Learned estimates of DFT results for real and hypothetical materials (not calculations)

double-layer TiNbS₄; ML-r2SCAN+rVV10 (remark: this method failed a lab check); energy per unit area required to separate the layers: 0.349 J m-2
U₆Co₇Zn₁₆ [Fm3̄m], Co/Zn site exchange, charge: 0; ML-DFT (r2SCAN); E_f (close antisite pair): 0.08 eV
ZnTlPb [Fmmm], (100) face; an ML model of the study of adsorption in HSE06 (starting from r2SCAN's structures); HSE06 adsorption energy of CO: -0.05 eV
TiZn₂ contact on Ge(001); ML-r2SCAN with HSE06 band edges (remark: this method failed a lab check); electron Schottky barrier: 0.47 eV
PtTiO4 [P-1], interstitial Ti; ML-r2SCAN with HSE06 band edges (remark: further charges may be stable); (+/0) defect level above the top of the valence band: 2.01 eV
Al₃Si [R3m]; ML-DFT (r2SCAN); intrinsic resistivity at 300 K: 5.2 uOhm cm
HfCo₃Ga₂ [Cmmm]; ML-DFT (r2SCAN); predicted band gap: 0.00 eV
Dy₃FeGaS₇ [P6₃], (101̄0) face, from the bulk band edges; ML-hybrid DFT (HSE06) (remark: 4f levels left out); ionization potential (IP): 5.93 eV
CaTiZnP₃IN₇ [Pbca]; ML-r2SCAN+rVV10; predicted band gap: 0.82 eV
Pm-3m LaB6(111) on P63mc AlN(0001)A, fit 3; ML-r2SCAN+rVV10 (remark: this method failed a lab check); work per unit area to separate the interface into two free surfaces: 2.54 J m-2
SrAs [P6̄2m]; ML-DFT (r2SCAN); direction-averaged phonon thermal conductivity of the isotopically pure crystal at 300 K from the Boltzmann transport equation with r2SCAN: 4.0 W/(m·K)
LaScO₃/BaSnO₃ heterostructure, strained to Ca₀.₅Pb₀.₅HfO₃ (001); an ML model of a dielectric-dependent hybrid with spin–orbit coupling (remark: this method failed a lab check); conduction band discontinuity ΔE_c (positive if higher in BaSnO₃): -3.41 eV
Zr-La-Al-Hf-O-N glass (cation ratio Zr:La:Al:Hf = 39:24:22:15, N/(N+O) = 0.25); ML-r2SCAN+rVV10 (remark: a learned potential made the glass); ΔE_form: -3.08 eV per atom
Ti₀.₆₂Nb₀.₃₈Ox glass; ML-r2SCAN+rVV10 (remark: a learned potential made the glass); modulus of elasticity: 99 GPa
YCrB₄ [Pbam], (211) face; ML-DFT (r2SCAN); H adsorption energy (r2SCAN): -1.39 eV
LaCu2Al2 [C2/m]; ML-DFT (r2SCAN); plasma frequency: 4.33 eV
amorphous Al76Si16La8 oxynitride with 50% N; ML-r2SCAN+rVV10 (remark: a learned potential made the glass); dens.: 3.48 g/cm3
SmSF(001) (P4/nmm) contacted by FePt(001) (P4/mmm); ML-r2SCAN+rVV10 with HSE06 band edges (remark: this method failed a lab check; 4f levels left out); electron Schottky barrier: -0.17 eV
AuScSnSe₃ [Pnma]; ML-hybrid DFT (HSE06); predicted band gap: 0.69 eV
CoNiV4O12 [P21/m]; ML-r2SCAN, quasi-harmonic to first order; r2SCAN-calculated average linear thermal expansivity at T = 300 K: 7.7 10⁻⁶/K
Cs₃UBr₆ [P2₁/c]; ML-r2SCAN+U+rVV10; hole effective mass m_p*: 34 m_0
B6H6NNaO3S [P21/c]; ML-hybrid DFT (HSE06); predicted band gap: 4.96 eV
ZrO₂(001) (P4₂/nmc) contacted by Ni₃C(011̄2) (R3̄c); ML-r2SCAN+rVV10 with HSE06 band edges (remark: this method failed a lab check); electron Schottky barrier: 1.36 eV
Yb₂CuB₄O₁₀ [P2₁/c]; ML-r2SCAN and HSE06; optical dielectric constant: 3.51
Pb₀.₅Ca₀.₅HfO₃/SrHf₀.₂₅Zr₀.₇₅O₃ heterostructure, strained to Ca₀.₅Pb₀.₅Zr₀.₅Sn₀.₅O₃ (001); an ML model of a dielectric-dependent hybrid with spin–orbit coupling (remark: this method failed a lab check); conduction band discontinuity ΔE_c (positive if higher in SrZr₀.₇₅Hf₀.₂₅O₃): 0.09 eV
BaInAgTeS₂ [Cmcm]; ML-r2SCAN and r2SCAN+rVV10; total (electronic + ionic) dielectric constant: 17.5
PdTe₂ contact on β-Ga₂O₃(100); ML-r2SCAN with HSE06 band edges (remark: this method failed a lab check); electron Schottky barrier: 1.09 eV
N-doped Ru at 600 K; ML-DFT (r2SCAN); free energy of grain boundary segregation: -1.14 eV
TiB(210) (FeB type) with a Zn(0001) overlayer; ML-r2SCAN+rVV10 (remark: this method failed a lab check); reversible work per unit area to separate the interface into two free surfaces: 2.56 J m-2
NaDyO2 [I41/amd]; ML-r2SCAN+rVV10, without spin-orbit coupling, averaged at 300 K, over all directions; average effective mass of holes: 1.62 m_0
Ge₀.₉₃₇₅Si₀.₀₆₂₅/Ga₀.₁₈₇₅In₀.₈₁₂₅P heterostructure, strained to Ge (110); ML-HSE06 with spin–orbit coupling (remark: this method failed a lab check); conduction band discontinuity ΔE_c (positive if higher in In₀.₈₁₂₅Ga₀.₁₈₇₅P): 0.03 eV
LaCu2 on 4H-SiC(0001); ML-r2SCAN with HSE06 band edges (remark: this method failed a lab check); electron Schottky barrier: 1.24 eV